Learned estimates of DFT results for known or invented materials (not simulated directly)

ML-r2SCAN+rVV10 with HSE06 band edges gives I4/mmm Mn2Au(001) on P-31m InSiTe3(0001) (remark: this method failed a lab check) an electron barrier of 0.11 eV.
ML-r2SCAN+rVV10 with HSE06 band edges gives Pm-3m HoHg(110) on Pn-3m Cu2O(110) (remark: this method failed a lab check; 4f levels left out) an electron barrier of 0.54 eV.